# Machine-learning estimates for real and hypothetical materials

P63/m Nb3Se4(10-10) on Pmmn RuB2(110) | ML-r2SCAN+rVV10 (remark: this method failed a lab check) | work of separation: 1.69 J m-2